{"formula": "K3CaHfBi15S27", "sg": "P4/mmm", "xc": "ML-r²SCAN and HSE06", "electronic permittivity": 9.6}